# Output of a DFT surrogate for known or invented materials (not first-principles results)

When RbCr2RhO8 (rubidium chromium rhodium oxide) (space group C2/m) is calculated with ML-r2SCAN+U and HSE06, the static ε_r is 7.9. When YCoSi2 (yttrium cobalt silicide) (space group Cmcm) is calculated with ML-r2SCAN, the ρ(300 K) is 23.5 micro-ohm cm. We ran ML-r2SCAN on CsMgGaF6 (cesium magnesium gallium fluoride) (space group Imma) and found that its predicted electronic band gap is 6.82 eV. When Na2O (sodium oxide) (space group Fm-3m) is calculated with ML-HSE06, the static ε_r is 6.6. We ran ML-r2SCAN+rVV10 on Sr0.73Sc0.27O1.135 glass (remark: a learned potential made the glass) and found that its density ρ is 4.27 g/cm^3. We ran ML-r2SCAN with HSE06 band edges on N on Ga's site in GaGd3N4 (space group Pm) (remark: further charges may be stable) and found that its E(-1/0) - E_VBM is 1.37 eV. We ran ML-HSE06 + spin-orbit coupling on In0.125Al0.8125Ga0.0625As/GaAs0.375Sb0.625 on GaAs(110) (remark: this method failed a lab check) and found that its conduction-band offset (second layer minus the first layer) is -0.04 eV. We ran ML-r2SCAN+rVV10 on Tl4PbI6 (thallium lead iodide) (space group Pbam) and found that its predicted electronic band gap is 2.47 eV. We ran ML-r2SCAN on Ba3Zn9Ni4O16 (barium zinc nickel oxide) (space group P-3m1) and found that its enthalpy of formation is -1.72 eV atom⁻¹. We ran ML-r2SCAN on a VPt/Ga2AsP (001) Schottky contact and found that its energy per unit interface area is 0.85 J m⁻². We ran ML-r2SCAN on a (101)-oriented surface of AsSc2O2 (space group I4/mmm) and found that its surface energy per unit area is 0.81 J m⁻². When Sc8B6O21 (space group R-3c) is calculated with ML-PBEsol+U (remark: without LO-TO splitting), the highest-frequency Γ mode without LO–TO splitting is 1273 cm^-1. We ran ML-r2SCAN+rVV10 on Nb4O5 (100) on a WSe2 (0001) substrate (remark: this method failed a lab check) and found that its W_sep is 0.97 J m⁻². We ran ML-r2SCAN on a (100)-oriented surface of C12H13NOS (space group P21) (from the bulk band edges) and found that its valence band maximum below the vacuum level is 5.15 eV. When KBa2AlO4 (space group P213) is calculated with ML-r2SCAN, the hole effective mass m_p* is 8.0 m_e. When the point defect v_O in AsO(PO4) (space group P4/n) (in the growth limit that most favours this defect) is calculated with ML-r2SCAN+rVV10 with HSE06 band edges (remark: further charges may be stable), the formation energy (E_F = E_g/2) is 1.52 eV.